compound, symmetry, system, method, remark, result
β-(AlxGa1−x)2O3 (x = 0.25)–β-Al0.25In0.25Ga1.5O3 heterointerface (substrate: β-Al0.25Ga1.75O3(001)), -, -, an ML model of a dielectric-dependent hybrid+SOC, this method failed a lab check, valence band step from β-Al0.25In0.25Ga1.5O3 to β-Al0.5Ga1.5O3 0.0 eV
InxGa1−xAs (x = 0.8125)–HgS heterointerface (substrate: InP(110)), -, -, ML-HSE06+SOC, this method failed a lab check, conduction band step from In0.8125Ga0.1875As to HgS -0.5 eV
Si2AgO4, Imma, -, ML-r2SCAN+U, -, optical dielectric constant 3.4
amorphous Si89B11 oxynitride with 20% N, -, -, ML-r2SCAN+rVV10, a learned potential made the glass, density ρ 2.3 g/cm3
amorphous Si54Na30Ge11Al5 oxide, -, -, ML-r2SCAN with HSE06's shift, a learned potential made the glass; this method failed a lab check, estimated Tauc optical gap 5.5 eV
indium tin sulfide (In2Sn3S7), P21/m, -, ML-r2SCAN+rVV10, -, hole effective mass m_h* 0.7 m_e
"Te-Sb-Se-Ge glass (19 at.% Sb, 10 at.% Se and 9 at.% Ge, balance Te)", -, -, ML-r²SCAN, a learned potential made the glass, static dielectric constant ε_0 36
Al3Sc(111) coating on Ca-terminated CaSnO3(010), -, -, ML-r2SCAN+rVV10, this method failed a lab check, interfacial cleavage energy 1.1 J m⁻²
MgSnO3, R3c, Al on Mg's site, ML-HSE, further charges may be stable, donor level (1+/0) above E_v 4.1 eV
calcium iridium tungsten oxide (Ca10Ir3W3O16), P-3m1, -, ML-r²SCAN, -, formation energy -2.6 eV atom⁻¹
MgGe2O5, Pbam, O_i, ML-r2SCAN with HSE06 band edges, further charges may be stable, donor level (1+/0) above E_v 1.4 eV
Zn0.875Cd0.125Se/GaAs0.625Sb0.375 on Al0.9375Ga0.0625As(001), -, -, ML-HSE06+SOC, this method failed a lab check, valence band step from GaAs0.625Sb0.375 to Zn0.875Cd0.125Se -1.4 eV